Estimates, from a fitted model

# ML-estimated formation energy [eV per atom]; ML-estimated elastic modulus [gigapascals]; ML-estimated fusion temperature [K]
TiCuO<sub>3</sub> = -2.30 135 1680
CsCl<sub>0.95</sub>Br<sub>0.05</sub> = -2.31 23.4 901
IrSb (Pm-3m) = -0.31 173 1800
VZn8 = -0.07 124 997
CsBa3HoCl10 = -2.79 29.0 1168
CdSi<sub>2</sub> = 0.10 86 924
YbRhO<sub>3</sub> = -2.32 194 1984
Cd(ClO<sub>3</sub>)<sub>2</sub> (P2<sub>1</sub>2<sub>1</sub>2<sub>1</sub>) = -0.39 27.2 517